Surrogate-model predictions for known or invented materials (not first-principles results):

## orthorhombic ErCuS2 in Pnma, Zr dopant on an Er site
ML-DD-RSH-CAM results
remark: further charges may be stable; 4f levels left out
ε(+/0) − E_v: 2.12 eV

## orthorhombic Sr2SnS4 in Ama2, Ga dopant on a Sn site
ML-r2SCAN+rVV10 with HSE06 band edges results
remark: further charges may be stable
ε(+/0) − E_v: 0.77 eV

## La2(HAsO3)3·H2O in P21/c, Zr on La's site
ML-r2SCAN with HSE06 band edges results
remark: further charges may be stable
ε(+/0) − E_v: 4.12 eV

## Sr2CoSbO6 in Pm-3m, N on O's site
ML-HSE06 results
remark: further charges may be stable
ε(+/0) − E_v: 1.21 eV

## orthorhombic Y2Zr4Be3Si3O20 in Pnma, C dopant on an O site
ML-HSE06 results
remark: further charges may be stable
ε(+/0) − E_v: 3.14 eV

## tetragonal BaS3 in P-421m, Cl dopant on a S site
ML-HSE06 results
remark: further charges may be stable
ε(+/0) − E_v: 0.58 eV

## Al2(CN2)3 in R-3c, interstitial N
ML-HSE06 results
remark: further charges may be stable
ε(+/0) − E_v: 0.77 eV

## monoclinic Sc2Si2O7 in C2/m, antisite Sc on the Si sublattice
ML-HSE06 results
remark: further charges may be stable
ε(+/0) − E_v: 0.33 eV

## ZnSnAsP in I212121, Sb on Sn's site
ML-HSE06 results
remark: further charges may be stable
ε(+/0) − E_v: 1.07 eV

## triclinic Ca4TiN4 in P-1, N interstitial
ML-HSE06 results
remark: further charges may be stable
ε(+/0) − E_v: 0.84 eV

## BaMgP2O7 in P-1, Ba vacancy
ML-HSE06 results
remark: further charges may be stable
ε(+/0) − E_v: 0.33 eV

## tetragonal Zn2GaPN4 in I-4, Si dopant on a Ga site
ML-DD-RSH-CAM results
remark: further charges may be stable
ε(+/0) − E_v: 4.50 eV

## tetragonal ScVO4 in I41/amd, F dopant on an O site
ML-HSE06 results
remark: further charges may be stable
ε(+/0) − E_v: 2.97 eV

## cubic Li3NbS4 in P-43m, Nb interstitial
ML-HSE06 results
remark: further charges may be stable
ε(+/0) − E_v: 2.63 eV

## triclinic Li2W2O7 in P-1, H at an interstitial site
ML-r2SCAN with HSE06 band edges results
remark: further charges may be stable
ε(+/0) − E_v: 3.66 eV

## triclinic K2GeSe3 in P-1, Al dopant on a Ge site
ML-DD-RSH-CAM results
remark: further charges may be stable
ε(+/0) − E_v: 1.00 eV

## rhombohedral RbDyS2 in R-3m, Ba dopant on a Rb site
ML-HSE06 results
remark: further charges may be stable; 4f levels left out
ε(+/0) − E_v: 3.16 eV

## monoclinic Cd3(AsO4)2 in P21/c, In dopant on a Cd site
ML-HSE06 results
remark: further charges may be stable
ε(+/0) − E_v: 3.53 eV

## Li2TaNbO6 in R3, Ti on Ta's site
ML-HSE06 results
remark: further charges may be stable
ε(+/0) − E_v: 1.15 eV

## MnGa35N36 in Cm, W on Mn's site
ML-HSE06 results
remark: further charges may be stable
ε(+/0) − E_v: 1.80 eV

## monoclinic CeTaO4 in P21/c, Ru dopant on a Ce site
ML-DD-RSH-CAM results
remark: further charges may be stable
ε(+/0) − E_v: 1.84 eV

## monoclinic Ag2Ga2TeSe3 in C2, Sr dopant on an Ag site
ML-r2SCAN+rVV10 with HSE06 band edges results
remark: further charges may be stable
ε(+/0) − E_v: 1.34 eV

## cubic ZrNiSn in F-43m, Cr dopant on a Sn site
ML-HSE06 results
remark: further charges may be stable
ε(+/0) − E_v: 0.01 eV

## orthorhombic Ba2Sn in Pnma, Y dopant on a Ba site
ML-r2SCAN with HSE06 band edges results
remark: further charges may be stable
ε(+/0) − E_v: 0.31 eV